Estimated by a model fitted to DFT

- P4/mmm PdHg(101) on R-3 CaPdF6(11-20): estimated r²SCAN+rVV10 (remark: this method failed a lab check: work of separation) work of separation 1 J/m²
- P63/mmc Ru(10-11) on P4/nmm LaCuOS(101): estimated r²SCAN+rVV10 (remark: this method failed a lab check: work of separation) work of separation 2.1 J/m²
- Co (0001)–SrMoO4 (112) (scheelite structure) interface: estimated r²SCAN+rVV10 (remark: this method failed a lab check: a work of adhesion's change between two substrates) work of separation 0.8 J/m²
- cubic Ir (100)/tetragonal BaCu2O2 (100): estimated r²SCAN+rVV10 (remark: this method failed a lab check: work of separation) work of separation 2 J/m²